Estimates for ideal, clean interfaces

At the ML-r2SCAN+rVV10 level, a Pd7Se4(010) (P21212)/NiGe(101) (Pnma) junction shows a work of separation of 2.4 J/m². At the ML-r2SCAN+rVV10 level, a Ni3Si(100) (Pm-3m)/LaBi(100) (Fm-3m) junction shows a work of separation of 2.5 J/m².